Estimates from a network trained on simulations for materials that may not exist.

ML-DFT (r2SCAN) predicts that the (0 0 1) surface of B1 La2 Mn1 (Pmmm, orthorhombic) has a surface energy of 0.56 J/m2.
ML-DFT (r2SCAN) gives Al1 Pd20 Sc1 Te2 (F$\bar{4}$3m, cubic) a formation energy of -0.31 eV/atom.
ML-r²SCAN+U predicts that Fe8 O10 Zn1 (I4$_{1}$, tetragonal) has a hole mass of 13.8 m_e.
ML-r²SCAN+rVV10 gives a neutral vacancy on the N sublattice (V$_{\mathrm{N}}$) in Co1 N2 Ru1 (I$\bar{4}$2d, tetragonal) (N-rich regime) a formation energy of 1.27 eV.
ML-r²SCAN+rVV10 gives Ni (111)/monolayer GeS a unrelaxed work of separation of 2.14 J/m².
ML-r²SCAN+rVV10 gives Be1 Br1 I16 Pb2 Rb1 Zr6 (C2/m, monoclinic) a shear modulus of 8.9 GPa.
ML-DFT (r2SCAN) gives Co3 Fe1 Mn1 Ru3 (P$\bar{3}$m1, trigonal) a plasma frequency of 3.65 eV.
ML-r²SCAN+rVV10 predicts that Bi (01$\bar{1}$2)/monolayer Bi$_{2}$Te$_{3}$ has a unrelaxed work of separation of 0.35 J/m².
ML-DFT (r2SCAN) predicts that the (30$\bar{3}$1) surface of Au3 Sr1 Zn2 (P6/mmm, hexagonal) has a work function of 3.63 eV.
ML-r²SCAN+rVV10 predicts that I4/mmm ZrAl3(001) on P2/c ScNbO4(010) (remark: this method failed a lab check) has a work of separation of 1.54 J/m².
ML-DFT (r2SCAN) predicts that the (1 1 3) surface of Cu1 Pb2 S5 Ti1 Tl1 (P2$_{1}$/m, monoclinic) has an ionization energy of 4.75 eV.
ML-hybrid DFT (HSE06) predicts that Al2 Br8 Sr1 (P2/c, monoclinic) has an electronic permittivity of 2.89.
ML-r²SCAN+rVV10 gives amorphous germanium tantalum tellurium zirconium oxide (Ge$_{0.62}$Ta$_{0.27}$Te$_{0.07}$Zr$_{0.04}$O$_{2.135}$) (remark: a learned potential made the glass) a density of 5.09 g/cm³.
an ML model of a learned potential gives amorphous magnesium aluminum tantalum silicon oxide (Mg$_{0.52}$Al$_{0.28}$Ta$_{0.1}$Si$_{0.1}$O$_{1.39}$) a density of 3.69 g/cm³.
ML-r²SCAN+rVV10 predicts that the (112) surface of TiSnSb (Fddd) has a work function of 4.33 eV.
ML-r²SCAN+rVV10 gives P63/mmc TaS2(0001) on P63/mmc MoSe2(0001), fit 2 (remark: this method failed a lab check) a work of separation of 0.36 J/m².
ML-DFT (r2SCAN) predicts that amorphous Si$_{23.9}$Ca$_{9.2}$Al$_{8.8}$O$_{33.7}$N$_{24.4}$ (remark: a learned potential made the glass) has a static dielectric constant of 9.0.
ML-r²SCAN+rVV10 with HSE06 band edges predicts that a substitutional Te impurity at the Sb site (Te$_{\mathrm{Sb}}$) in Ag1 Ba2 Sb1 (Fm$\bar{3}$m, cubic) (remark: further charges may be stable) has a transition level above valence band (+1/0) of 0.41 eV.
an ML model of a dielectric-dependent hybrid with spin–orbit coupling predicts that PbTiO3/LaAl0.5Sc0.5O3 on PbTiO3(001) (remark: this method failed a lab check) has a hole barrier from the first layer into the second of 1.14 eV.
ML-r²SCAN+rVV10 gives Hf1 O6 Ti2 (Pbcn, orthorhombic) a hole mass of 3.21 m_e.
ML-DFT (r2SCAN) gives Al1 C2 Tc1 (P6$_{3}$/mmc, hexagonal) a shear modulus of 206 GPa.
ML-r²SCAN with HSE06's shift gives amorphous titanium tantalum hafnium oxide (Ti$_{0.57}$Ta$_{0.23}$Hf$_{0.2}$O$_{2.115}$) (remark: a learned potential made the glass; this method failed a lab check) an estimated Tauc gap of 4.18 eV.
ML-r²SCAN with HSE06 band edges gives a substitutional P impurity at the S site (P$_{\mathrm{S}}$) in N1 O1 S2 Y3 (C2/m, monoclinic) (growth conditions giving the lowest defect formation energy) (remark: further charges may be stable) a formation energy with Fermi level in mid gap of 1.29 eV.
ML-r²SCAN+rVV10 predicts that amorphous Hf52La48 oxynitride with 15% N (remark: a learned potential made the glass) has a density of 7.83 g/cm³.